These calculated values have been blurred a little, so none is exact

According to approximate HSE06, an interstitial O atom next to the O_i defect in monoclinic ZrO2 has a charge-conserving binding energy for O_i(0) + O_i(+2) → O_i–O_i(+2) of 0.65 eV.
At the approximate HSE06 level, the nearest-neighbour configuration of S substituting for Si and one S atom in place of a host Si atom in silicon shows a binding energy with the Fermi level at the valence band's top of 1.22 eV.
At the approximate HSE06 level, a vacant O site adjacent to one Cu atom in place of a host Zn atom in wurtzite ZnO shows a binding energy (positive if they attract) (Fermi level at the valence band's top) of 0.15 eV.
According to approximate HSE06, one Ga atom in place of a host Ti atom adjacent to Al at a site normally held by Ti in rutile TiO2 (remark: sensitive to the host's soft mode) has a neutral binding energy of 0.69 eV.
At the approximate HSE06 level, a complex of Ge on the Si site and S replacing a C atom in 4H-SiC shows a pair binding energy for a Fermi level at the conduction band's bottom of 0.49 eV.
According to approximate HSE06, F on the O site next to a Sr atom occupying a Hf site in HfZrO4 [Pc] (an ordered alloy) has a Fermi-level-dependent binding energy at mid-gap of 0.74 eV.
According to approximate HSE06, the V_N defect directly beside a single B vacancy in cubic BN (remark: v_N can rearrange into a lower defect) has a binding energy (positive if they attract) (v_B(0) + v_N(+1) → v_B–v_N(+1)) of 2.68 eV.
According to approximate HSE06, the Ca_Al-Li_Al complex in wurtzite AlN (remark: the host may rearrange around Ca_Al–Li_Al(+1)) has an energy gain upon Ca_Al(0) + Li_Al(+1) → Ca_Al–Li_Al(+1) of 1.24 eV.
According to approximate HSE06, the nearest-neighbour configuration of Mg substituting for Si and C on the Si sublattice in α-quartz SiO2 [P3221] (remark: C_Si–Mg_Si(+2) can rearrange into a lower defect; the host may rearrange around C_Si–Mg_Si(+2); C_Si–Mg_Si can rearrange into a lower defect; the host may rearrange around Mg_Si(+1); a lower state of Mg_Si(+1) may be missing) has a fixed-charge binding energy (q = +2) of 1.34 eV.
At the approximate HSE06 level, a nearest-neighbor pair of Ti in place of one Ga atom and C on the O site in monoclinic Ga2O3 (remark: C_O–Ti_Ga(+6) has rearranged away from the named sites; C_O–Ti_Ga(+6) may not be converged; the host may rearrange around C_O–Ti_Ga(+6); C_O(+5) may not be converged) shows a binding energy (positive if they attract) (Fermi level at the host's own trapped hole's level) of -1.13 eV.
At the approximate HSE06 level, Al substituting for Y as a nearest neighbour of Al substituting for Y in cubic Y2O3 [Ia-3] shows a stabilization energy of the pair in Al_Y(0) + Al_Y(0) → Al_Y–Al_Y(0) of 0.4 eV.
According to approximate HSE06, the 1NN complex of N at an interstitial site with a single H interstitial in wurtzite GaN has a binding energy evaluated at the valence band's top of -0.47 eV.